Neither calculated nor measured, every value below is a machine-learned model's estimate of what the named method would find. Some random noise has been added.

Based on estimated r2SCAN+rVV10, the relaxed separation energy per unit area for α-cristobalite-type SiO₂(101) coated with Ag(111), with 0.67 ML of H at the boundary (remark: this method failed a lab check: a work of adhesion's change between two substrates) is estimated at about 0.39 J/m^2.
Next is the Ag(111)/Ca-terminated CaSnO₃(010) boundary decorated with 3.2e14 Si atoms per square centimetre (remark: not checked against measurements), where estimated r2SCAN puts the work of separation (relaxed, with the impurity staying on whichever surface gives the lower energy) at 1.0 J/m^2.
For Mo(110)/AlPO₄(101̄2) with 0.78 ML of H between film and substrate (remark: this method failed a lab check: a work of adhesion's change between two substrates), the estimated r2SCAN+rVV10 work of separation (relaxed, with the impurity staying on whichever surface gives the lower energy) is 1.1 J/m^2.
The relaxed film-substrate work of separation that estimated r2SCAN assigns to an interface holding 2.3 S atoms per square nanometre between W(110) and RhSi(001) (remark: not checked against measurements) is 2.2 J/m^2.
Entry for the TiN(001)/NbB(010) interface after the addition of Al at 10.8 atoms per nm² (remark: not checked against measurements): estimated r2SCAN relaxed adhesion energy (work per area to split the interface, minimized over which surface keeps the impurity) = 1.0 J/m^2.
